Calculated results with some random noise added

At the approximate HSE06 level, B on Si's site next to Cl on C's site in 4H-SiC shows a binding energy associated with B_Si(-1) + Cl_C(+1) → B_Si–Cl_C(0) of 2.1 eV. At the approximate HSE06 level, substitutional yttrium on the hafnium sublattice beside strontium at a hafnium site in HfZrO4 (space group Pc) (an ordered alloy) (remark: the host may rearrange around Sr_Hf–Y_Hf(+2); the host may rearrange around Sr_Hf(+2)) shows a binding energy (positive if they attract) (Sr_Hf(+2) + Y_Hf(0) → Sr_Hf–Y_Hf(+2)) of 0.06 eV. At the approximate HSE06 level, Mg at a site normally held by Hf directly beside a single Mg atom replacing Hf in m-HfO2 (remark: Mg_Hf–Mg_Hf(-4) may not be converged) shows a Fermi-level-dependent binding energy at mid-gap of -0.56 eV. At the approximate HSE06 level, Si on As's site next to a vacancy of B in c-BAs shows a binding energy of the complex formed via Si_As(-1) + v_B(0) → Si_As–v_B(-1) of 0.23 eV. According to approximate HSE06, the In_Ga-Mg_Ga complex in wurtzite GaN (space group P63mc) has a binding energy for In_Ga(0) + Mg_Ga(-1) → In_Ga–Mg_Ga(-1) of 0.48 eV. At the approximate HSE06 level, the V_Si-O_i pair in SiGe, ordered as zinc blende (the real alloy is random) (remark: v_Si–O_i(0) can rearrange into a lower defect) shows a charge-conserving binding energy for v_Si(0) + O_i(0) → v_Si–O_i(0) of 1.46 eV. At the approximate HSE06 level, a Cl_Te substitution paired with a vacancy on the Te site in sphalerite ZnTe (remark: v_Te can rearrange into a lower defect) shows a fixed-charge binding energy for Cl_Te(+1) + v_Te(+2) → Cl_Te–v_Te(+3) of -0.53 eV. At the approximate HSE06 level, the Na_Cu-V_Cu complex in cuprite Cu2O (remark: the host may rearrange around v_Cu(0)) shows a charge-neutral pair binding energy of 0.86 eV. According to approximate HSE06, substitutional Si on the B site directly beside a vacancy left by a missing N atom in BN (space group F-43m) (remark: v_N can rearrange into a lower defect) has a Fermi-level-dependent binding energy at the conduction band's bottom of 7.59 eV. At the approximate HSE06 level, the first-neighbour pair formed by H at an interstitial site and substitutional Zn on the In site in bixbyite In2O3 shows a pair binding energy at total charge +1 of 0.12 eV. At the approximate HSE06 level, Si on Ga's site next to Sn on In's site in crystalline InGaZnO4, with Ga and Zn ordered in rows shows a binding energy for all-neutral constituents of -0.36 eV. According to approximate HSE06, a complex of sulfur at a silicon site and sulfur replacing a silicon atom in diamond cubic Si has an association energy for S_Si(0) + S_Si(+1) → S_Si–S_Si(+1) of 2.51 eV.